Machine-learning estimates, not calculations

[ML-predicted HSE06] 4H-SiC, first-neighbour pair formed by the Mg-on-Si substitution and the N interstitial: complex binding energy, Mg_Si(-1) + N_i(0) → Mg_Si–N_i(-1) = 1.82 eV